# Surrogate-model predictions for possibly hypothetical materials (not calculations)

Cs6TlGaSb4 in I222, at 300 K by ML-r²SCAN => lattice thermal conductivity κ_pure of isotopically pure material 0.260 W/m·K
BeZnHf2As4 in I-4, No. 82, evaluated at temperature T = 300 K by ML-r²SCAN => lattice thermal conductivity κ_pure of isotopically pure material 8.8 W/m·K
BaFe2F8 in C2, No. 5, evaluated at temperature T = 300 K by ML-r²SCAN+U => lattice thermal conductivity κ_pure of isotopically pure material 1.53 W/m·K
MgThO3 in R3c, No. 161 by ML-r²SCAN => isotopically pure average lattice thermal conductivity at 300 K (r2SCAN, BTE) 6.3 W/m·K
CaAlSi5O2N7 in P1, No. 1, evaluated at temperature T = 300 K by ML-r²SCAN => lattice thermal conductivity κ_pure of isotopically pure material 7.5 W/m·K
La2MgH8 in Immm, No. 71, evaluated at temperature T = 300 K by ML-r²SCAN => lattice thermal conductivity κ_pure of isotopically pure material 6.7 W/m·K
ReGaSi in I4mm by ML-r²SCAN+rVV10 => isotopically pure average lattice thermal conductivity at 300 K (r2SCAN, BTE) 20.4 W/m·K
NiGa2GeO6 in C2/c, No. 15, evaluated at temperature T = 300 K by ML-r²SCAN+U => lattice thermal conductivity κ_pure of isotopically pure material 20.4 W/m·K
YBiO2S in P4mm, No. 99, evaluated at temperature T = 300 K by ML-r²SCAN => lattice thermal conductivity κ_pure of isotopically pure material 6.2 W/m·K
Cu4HgBeSn2S8 in P-42m by ML-r²SCAN+rVV10 => isotopically pure average lattice thermal conductivity at 300 K (r2SCAN, BTE) 2.35 W/m·K
Cs9Fe3I10Br5 in P-1, at 300 K by ML-r²SCAN+U+rVV10 => lattice thermal conductivity κ_pure of isotopically pure material 0.249 W/m·K
Ge(SO3)2 in P2_1/c, No. 14, evaluated at temperature T = 300 K by ML-r²SCAN => lattice thermal conductivity κ_pure of isotopically pure material 7.9 W/m·K
CaZn2Ti2O7 in P2/m, No. 10, evaluated at temperature T = 300 K by ML-r²SCAN => lattice thermal conductivity κ_pure of isotopically pure material 4.3 W/m·K
NaHoSe2 in R-3m, No. 166, evaluated at temperature T = 300 K by ML-r²SCAN+rVV10 => lattice thermal conductivity κ_pure of isotopically pure material 4.0 W/m·K
Ag3VS4 in P-43m, No. 215, evaluated at temperature T = 300 K by ML-r²SCAN+rVV10 => lattice thermal conductivity κ_pure of isotopically pure material 1.52 W/m·K
Sr2CuO2Br2 in I4/mmm, No. 139, evaluated at temperature T = 300 K by ML-r²SCAN+rVV10 => lattice thermal conductivity κ_pure of isotopically pure material 4.0 W/m·K